Task: estimate the ML-r2SCAN result for NiCaC2 (Amm2, no. 38).
Answer: Drude plasma energy ħΩ_p 0.99 eV

Q: What does an ML model of a learned potential give for glassy 59.4Ga2O3–29.2Y2O3–11.3MgO (mol%)?
A: The mass density ρ_m is 4.52 g/cm³.

Q: What does ML-HSE06 + spin-orbit coupling give for the In0.9375Ga0.0625As/AlAs0.0625Sb0.9375 interface, strained to GaSb (001) (remark: this method failed a lab check)?
A: The conduction band offset (AlAs0.0625Sb0.9375 relative to In0.9375Ga0.0625As) is 1.40 eV.

Q: What does ML-r2SCAN give for AlCr on top of amorphous HfO2 (remark: a learned potential made the glass)?
A: The work of separation W_sep without relaxation is 2.04 J m-2.

Q: What does ML-r2SCAN+rVV10 give for amorphous Si73Mg27 oxynitride with 50% N (remark: a learned potential made the glass)?
A: The material density is 2.84 g/cm³.

Q: What does ML-r2SCAN+U give for VCsOF3 (Pbam, no. 55) (remark: without LO-TO splitting)?
A: The highest phonon wavenumber at q = 0 (without LO–TO splitting) is 1041 cm^-1.

Q: What does ML-r2SCAN give for TbCuOS (P4/nmm)?
A: The effective mass of a hole (m*_h) is 1.04 mₑ.

Task: estimate the ML-r2SCAN+rVV10 with HSE06 band edges result for rhombohedral GeSb2Te4(0001)/hexagonal SrAgP(0001).
Answer: valence band offset (GeSb2Te4 relative to SrAgP) -0.59 eV